These calculated values have been blurred a little, so none is exact

We ran approximate hybrid DFT (HSE06) on N migration by the vacancy mechanism in ZnS (F-43m) (zinc-blende, on S's site, paired with a vacancy of S, charge -1) (remark: The lowest form's or the saddle's largest moves, in the smaller cell and then in HSE06, add up to over 0.8 Å, so HSE06's value is less sure) and found that its Em (3D) is 3.73 eV. We ran approximate hybrid DFT (HSE06) on P hopping between interstitial positions in rock-salt magnesium monoxide (singly negative) and found that its Em (3D) is 1 eV. When Cu hopping between interstitial positions in hexagonal lanthanum(III) oxide (doubly positive, unpaired electrons: 1) is calculated with approximate DFT (r2SCAN) (remark: The lowest form's or the saddle's largest moves, in the smaller cell and then in HSE06, add up to over 0.8 Å, so HSE06's value is less sure), the migration energy in the (0 0 1) plane is 0.93 eV. When diffusion of Ni-site Co via Ni vacancies in fcc nickel is calculated with approximate DFT (r2SCAN), the Em (3D) is 1.32 eV. We ran approximate hybrid DFT (HSE06) on diffusion of Ge-site In via Ge vacancies in diamond-cubic germanium (singly negative) (remark: At the lowest form or the saddle a carrier is only weakly bound, and spreads over much of the supercell) and found that its Em (3D) is 1.4 eV. When Sb hopping between interstitial positions in zircon-type ZrSiO4 (triply positive) is calculated with approximate DFT (r2SCAN), the barrier to migration in the [0 0 1] direction is 2.33 eV. We ran approximate hybrid DFT (HSE06) on Ti migration by the interstitial mechanism in LiTaO3 (R3c) (rhombohedral, charge +4) and found that its Em (3D) is 3.49 eV. We ran approximate DFT (r2SCAN) on diffusion of Ga-site In via Ga vacancies in zinc-blende gallium(III) antimonide (triply negative) and found that its Em (3D) is 1.85 eV. We ran approximate DFT (r2SCAN) on Cu migration by the interstitial mechanism in Si (Fd-3m) (diamond-cubic, charge 0, unpaired electrons: 1) (remark: At the lowest form or the saddle a carrier is only weakly bound, and spreads over much of the supercell) and found that its Em (3D) is 0.11 eV. When diffusion of Si-site Ga via Si vacancies in 3C-carborundum (doubly negative, unpaired electrons: 3) is calculated with approximate DFT (r2SCAN) (remark: The lowest form has the vacancy as far from the guest as the definition allows, so they may repel, and be kept together only by the definition; If the spin changes on the way, to 1 unpaired electrons, the barrier in r2SCAN could be as low as 3.69 eV; If the spin changes on the way, to 1 unpaired electrons, the barrier in HSE06 could be as low as 3.60 eV), the Em (3D) is 4.06 eV. We ran approximate hybrid DFT (HSE06) on K hopping between interstitial positions in garnet Y3Al5O12 (singly positive) (remark: 1 of the search's elastic bands or relaxations gave no result, which could hide a lower path) and found that its Em (3D) is 1.9 eV. When In hopping between interstitial positions in wurtzite beryllium monoxide (triply positive) is calculated with approximate DFT (r2SCAN) (remark: In r2SCAN a form with the displaced host atom further from the guest, or the host further rearranged, lies up to 0.2 eV below the lowest compact form), the migration energy in the (0 0 1) plane is 1.79 eV.